Within ML-r2SCAN+rVV10 shifted to the HSE06 gap, triclinic C8H10Br2CdN6O2 (space group P-1, #2) is found to have a long-wavelength refractive index of 1.8.